ML-r²SCAN+rVV10 predicts that non-crystalline Zr₉₆Hf₄ (density 2.781 g/cm³) (remark: a learned potential made the glass) has a Young's modulus of 91 GPa.
ML-r²SCAN+rVV10 predicts that amorphous Nb91Ge9 oxide (remark: a learned potential made the glass) has a Young's modulus of 63 GPa.